Machine-learning estimates, not calculations

ML-predicted r2SCAN+rVV10 run on Pd₇Se₄(010) (P2₁2₁2)/Mg₃Sb₂(101̄1) (P3̄m1) stack (remark: this method failed a lab check: work of separation) finished: work of separation W_sep = 1.72 J m-2
ML-predicted r2SCAN+rVV10 run on Pm-3m KMgH3(110) on Pbam Bi2Al4O9(010) finished: work of separation W_sep = 0.58 J m-2
ML-predicted r2SCAN+rVV10 run on Ni(110) (Fm3̄m)/Pt₂Ge₃(201) (Pnma) stack finished: work of separation W_sep = 3.88 J m-2
ML-predicted r2SCAN+rVV10 run on VIr₃(100) (Pm3̄m)/CoGe₂(201) (Cmce) stack finished: work of separation W_sep = 4.64 J m-2
ML-predicted r2SCAN+rVV10 run on P6/mmm YCu5(10-10) on R-3m Sb2Te2Se(0001) (remark: this method failed a lab check: work of separation) finished: work of separation W_sep = 1.72 J m-2
ML-predicted r2SCAN+rVV10 run on P-3m1 Sc2C(0001) on P-3c1 Mg4Nb2O9(0001) (remark: this method failed a lab check: work of separation) finished: work of separation W_sep = 2.43 J m-2
ML-predicted r2SCAN+rVV10 run on NaMgF₃(001) (Pnma)/ErNiSb(110) (F4̄3m) stack finished: work of separation W_sep = 0.82 J m-2
ML-predicted r2SCAN+rVV10 run on MoSi₂(001) (I4/mmm)/Cu(111) (Fm3̄m) stack finished: work of separation W_sep = 3.39 J m-2
ML-predicted r2SCAN+rVV10 run on HfB₂(112̄0) (P6/mmm)/SrSiO₃(111̄) (C2/c) stack (remark: this method failed a lab check: work of separation) finished: work of separation W_sep = 1.24 J m-2
ML-predicted r2SCAN+rVV10 run on Pm-3m TaIr3(110) on P63/mmc LaSeF(10-10) (remark: this method failed a lab check: work of separation) finished: work of separation W_sep = 1.14 J m-2
ML-predicted r2SCAN+rVV10 run on P6322 Ni3N(0001) on Cmc21 Bi2SiO5(100) (remark: this method failed a lab check: work of separation) finished: work of separation W_sep = 1.91 J m-2
ML-predicted r2SCAN+rVV10 run on P-3m1 Ag2F(10-10) on Pm-3m PrCd(100) finished: work of separation W_sep = 3.13 J m-2
ML-predicted r2SCAN+rVV10 run on BaS₃(100) (P4̄2₁m)/GaN(101̄0) (P6₃mc) stack finished: work of separation W_sep = 0.74 J m-2
ML-predicted r2SCAN+rVV10 run on Ca₂SiO₄(100) (Pnma)/NaBr(100) (Fm3̄m) stack finished: work of separation W_sep = 0.59 J m-2
ML-predicted r2SCAN+rVV10 run on I41/amd Mo2N(101) on Imm2 Cu2SnTe3(010) finished: work of separation W_sep = 2.74 J m-2
ML-predicted r2SCAN+rVV10 run on Al₃Sc(111)/ZrO₂(001) (tetragonal zirconia structure) (remark: this method failed a lab check: a work of adhesion's change between two substrates) finished: work of separation W_sep = 1.31 J m-2
ML-predicted r2SCAN+rVV10 run on Sc(0001)/NbSi₂(112̄1) (C40 type) (remark: this method has passed no lab check, and failed one on pairs that react) finished: work of separation W_sep = 3.79 J m-2
ML-predicted r2SCAN+rVV10 run on ZrN(100) (Fm3̄m)/Cu₃Al(001) (Pmmn) stack finished: work of separation W_sep = 2.11 J m-2
ML-predicted r2SCAN+rVV10 run on GeTe(100) (Fm3̄m)/BaCu₂O₂(001) (I4₁/amd) stack finished: work of separation W_sep = 0.93 J m-2
ML-predicted r2SCAN+rVV10 run on W₂B(001) (I4/mcm)/Cu(110) (Fm3̄m) stack finished: work of separation W_sep = 4.19 J m-2
ML-predicted r2SCAN+rVV10 run on Pd₃S(001) (Cmcm)/BaZrO₃(110) (Pm3̄m) stack (remark: this method failed a lab check: work of separation) finished: work of separation W_sep = 0.93 J m-2
ML-predicted r2SCAN+rVV10 run on Ir(001)/MoO₂(010) (tugarinovite type) (remark: this method has passed no lab check, and failed one on pairs that react) finished: work of separation W_sep = 2.39 J m-2
ML-predicted r2SCAN+rVV10 run on I4/mmm Mn2Au(110) on Fm-3m K2SiF6(111) (remark: this method failed a lab check: work of separation) finished: work of separation W_sep = 0.18 J m-2
ML-predicted r2SCAN+rVV10 run on Fd-3m YIr2(110) on Pm-3m Cu3Au(110) finished: work of separation W_sep = 4.16 J m-2
ML-predicted r2SCAN+rVV10 run on Cmcm Fe3Al2Si4(021) on R3m InSe(0001) (remark: this method failed a lab check: work of separation) finished: work of separation W_sep = 0.67 J m-2
ML-predicted r2SCAN+rVV10 run on Au(001)/ZrO₂(001) (tetragonal zirconia structure) (remark: this method failed a lab check: a work of adhesion's change between two substrates) finished: work of separation W_sep = 0.64 J m-2
ML-predicted r2SCAN+rVV10 run on Pm-3m NbRh3(110) on Pa-3 RuTe2(110) (remark: this method failed a lab check: work of separation) finished: work of separation W_sep = 3.2 J m-2
ML-predicted r2SCAN+rVV10 run on Hf₂Ge(101) (I4/mcm)/BaSnO₃(100) (Pm3̄m) stack (remark: this method failed a lab check: work of separation) finished: work of separation W_sep = 2.95 J m-2
ML-predicted r2SCAN+rVV10 run on ScGe₂(021) (Cmcm)/Rh₂P(110) (Fm3̄m) stack finished: work of separation W_sep = 2.74 J m-2
ML-predicted r2SCAN+rVV10 run on Ca(111) on Li-ended LiAlO2(101) (γ-LiAlO2 structure) (remark: this method failed a lab check: a work of adhesion's change between two substrates) finished: work of separation W_sep = 0.72 J m-2
ML-predicted r2SCAN+rVV10 run on P63/mmc Zr3Al3C5(0001) on Im-3m Na(110) finished: work of separation W_sep = 1.43 J m-2
ML-predicted r2SCAN+rVV10 run on I4/mmm SrGa4(103) on Im-3m W(110) finished: work of separation W_sep = 3.07 J m-2